Estimated by a model fitted to DFT

SnO2 (space group P42/mnm), Ge interstitial carrying total charge 0, rutile by estimated HSE06 -> energy barrier for diffusion (excluding formation) 0.67 eV
zinc-blende AlAs, interstitial S carrying total charge -2 by ML-predicted r2SCAN -> activation energy for migration 1.25 eV
wurtzite GaN, 0 state of interstitial Mn atoms by ML-HSE06 -> migration enthalpy 0.84 eV
SiGe, interstitial C atom in the +2 charge state, ordered zinc-blende by ML-estimated HSE06 -> diffusion barrier 0.92 eV
GaAs (space group F-43m), interstitially diffusing C, q = -2, zinc-blende by ML-estimated HSE06 -> diffusion barrier 1.12 eV
WS2, interstitial Ta with charge +3, bulk 2H by ML-HSE06 -> migration energy 1.36 eV
SiC (space group F-43m), Co_i in the 0 charge state, 3C by surrogate HSE06 -> migration enthalpy 1.57 eV
HfO2, Bi interstitial in charge state +1, monoclinic by estimated r2SCAN -> diffusion barrier 2.12 eV
cubic BN, mobile interstitial Cd in charge state 0 by ML-predicted r2SCAN -> kinetic barrier to long-range diffusion 1.53 eV
zinc-blende ZnSe, interstitial Y atom in the +1 charge state by ML-predicted r2SCAN -> migration barrier 1.19 eV
anatase TiO2, Pd interstitial in charge state +3 by ML-predicted r2SCAN -> kinetic barrier to long-range diffusion 1.24 eV
HfSiO4 (space group I41/amd), interstitial N atom, q = -1, zircon-type by ML-estimated r2SCAN -> hopping barrier for long-range diffusion 1.21 eV